Estimates for ideal, clean interfaces

Compound; Method; Remark; Work of separation [J/m²]
tetragonal CuAu(110) deposited on tetragonal YB4(110); ML-estimated r2SCAN+rVV10; -; 3.2
film of Rh(111) on NiGe(011) (MnP type); ML-estimated r2SCAN+rVV10; this method has passed no lab check, and failed one on pairs that react; 3.3
P21/c Ca3WO6(10-1) on Pm-3m CsPbCl3(110); ML-estimated r2SCAN+rVV10; -; 1
Zr(0001) on TiO2(110) (brookite structure); ML-estimated r2SCAN+rVV10; this method failed a lab check: a work of adhesion's change between two substrates; 3.1
monoclinic Nb6C5(110) deposited on tetragonal TiH2(101); ML-estimated r2SCAN+rVV10; -; 2.7
monoclinic TaSb2(20-1) deposited on orthorhombic Ca2Ge(001); ML-estimated r2SCAN+rVV10; this method failed a lab check: work of separation; 1.3
tetragonal Ag2BaGeS4(001) deposited on cubic ZnSe(110); ML-estimated r2SCAN+rVV10; -; 0.3
P63/mmc Be(0001) on I-42m V3S(110); ML-estimated r2SCAN+rVV10; -; 3
orthorhombic PtGe(101) deposited on rhombohedral AlF3(01-12); ML-estimated r2SCAN+rVV10; this method failed a lab check: work of separation; 0.3
cubic ZnTe(100) deposited on sulvanite-type Cu3TaTe4(100); ML-estimated r2SCAN+rVV10; -; 0.7
La(111) on AlF3(01−12) (rhombohedral trifluoride structure); ML-estimated r2SCAN+rVV10; this method failed a lab check: a work of adhesion's change between two substrates; 1.1
hexagonal Tc(0001) deposited on MgCu2-type YNi2(111); ML-estimated r2SCAN+rVV10; -; 3.6
ε-Ni3N(10-11) deposited on hexagonal Ti2InN(0001); ML-estimated r2SCAN+rVV10; -; 4.8
orthorhombic WP2(010) deposited on CsCl-type YbPd(111); ML-estimated r2SCAN+rVV10; -; 2.6
orthorhombic InGaN2(010) [wurtzite (10-10)] deposited on tetragonal AlGaAs2(112) [zincblende (110)]; ML-estimated r2SCAN+rVV10; -; 2.2
orthorhombic VB(111) deposited on orthorhombic CoGe2(110); ML-estimated r2SCAN+rVV10; -; 3.8
orthorhombic NbB(001) deposited on monoclinic As2S3(010); ML-estimated r2SCAN+rVV10; this method failed a lab check: work of separation; 2.4
Fe2P-type Pd2Si(10-10) deposited on cubic V3Si(110); ML-estimated r2SCAN+rVV10; -; 4.5
film of Zn(0001) on NbC(110) (rock salt type); ML-estimated r2SCAN+rVV10; this method has passed no lab check, and failed one on pairs that react; 2.6
tetragonal CaMoO4(101) deposited on cubic Si(111); ML-estimated r2SCAN+rVV10; -; 1.2
R-3m GaGeTe(0001) on P4/nmm SrHCl(001); ML-estimated r2SCAN+rVV10; -; 0.2
cubic CoAl2O4(100) deposited on tetragonal Cu2CdSnS4(001); ML-estimated r2SCAN+rVV10; -; 1
B35 CoSn(0001) deposited on cubic InAs(100); ML-estimated r2SCAN+rVV10; this method failed a lab check: work of separation; 2.4
wurtz-stannite AgCd2GaS4(100) deposited on monoclinic Ga2O3(100); ML-estimated r2SCAN+rVV10; -; 0.4